# A fitted model's guesses for real and hypothetical materials

ML-r2SCAN meta-GGA gives LiVTeO6 (P-31c, #163) a hole mass of 4 m_e.
ML-r2SCAN meta-GGA gives Li2B2TeO3 (20-1) (C2, #5) a surface energy of 0.4 J/m².
ML-r2SCAN, quasi-harmonic to first order predicts that Sr2ErB8Ru7 (Pmmn, #59) has a mean linear thermal expansion at 300 K by r2SCAN of 7 10⁻⁶/K.
ML-r2SCAN meta-GGA predicts that Ba2Zr4Ga3B10Pt2 (Pmn21, #31) has a plasma frequency of 2.6 eV.
ML-r2SCAN meta-GGA predicts that a neutral vacant Ir site (Va(Ir)) in Fe5IrB2 (I4/mcm, #140) (Ir-rich) has a formation energy of 2.0 eV.
ML-r2SCAN+rVV10 with HSE06 band edges gives the TaRu(101) (P4/mmm)/NaInSe2(10-14) (R-3m) interface (remark: this method failed a lab check) an electron barrier of -0.1 eV.
ML-HSE06 hybrid DFT predicts that MgTaVO6 (P42nm) has an electronic permittivity of 5.6.
ML-r2SCAN with HSE06 band edges predicts that AlGaN2(10-10) covered by TiGa3 (remark: this method failed a lab check) has an electron barrier of 1.4 eV.
ML-r2SCAN and HSE06 gives MgZn2TeO6 (C2/c, #15) an electronic permittivity of 3.4.
ML-r2SCAN meta-GGA gives Ca5AuIn4 (P4/mmm, #123) a plasma frequency of 5.8 eV.
ML-HSE06 hybrid DFT predicts that MgSn(MnO3)2 (R-3, #148) has a formation energy of -2.0 eV per atom.
ML-r2SCAN with HSE06 band edges gives Si(111) covered by Au2Bi (remark: this method failed a lab check) an electron barrier of 0.7 eV.